- crystalline Zn3Mo on Al2O3: ML-r2SCAN (remark: a learned potential made the glass) work per unit area to separate the interface without relaxation 1.3 J m-2
- crystalline Lu on amorphous Al2O3: ML-r2SCAN (remark: a learned potential made the glass) work per unit area to separate the interface without relaxation 4.8 J m-2
- largely disordered NiZr on HfO2: ML-r2SCAN (remark: a learned potential made the glass) work per unit area to separate the interface without relaxation 3.8 J m-2
- Pb3Sb on SiO2: ML-r2SCAN (remark: a learned potential made the glass) work per unit area to separate the interface without relaxation 0.0 J m-2
- Ni3Cu on HfSiO4: ML-r2SCAN (remark: a learned potential made the glass) work per unit area to separate the interface without relaxation 1.0 J m-2
- AlHf on amorphous SiO2: ML-r2SCAN (remark: a learned potential made the glass) work per unit area to separate the interface without relaxation 1.6 J m-2
- largely disordered Ni3Zr on HfO2: ML-r2SCAN (remark: a learned potential made the glass) work per unit area to separate the interface without relaxation 3.5 J m-2
- crystalline Ni3Co on amorphous ZrO2: ML-r2SCAN (remark: a learned potential made the glass) work per unit area to separate the interface without relaxation 1.6 J m-2
- Ti3Rh on ZrO2: ML-r2SCAN (remark: a learned potential made the glass) work per unit area to separate the interface without relaxation 4.2 J m-2
- crystalline TiWN2 on amorphous SiO2: ML-r2SCAN (remark: a learned potential made the glass) work per unit area to separate the interface without relaxation 1.1 J m-2
- crystalline VW on amorphous HfSiO4: ML-r2SCAN (remark: a learned potential made the glass) work per unit area to separate the interface without relaxation 2.3 J m-2
- AuBe on Al2O3: ML-r2SCAN (remark: a learned potential made the glass) work per unit area to separate the interface without relaxation 2.2 J m-2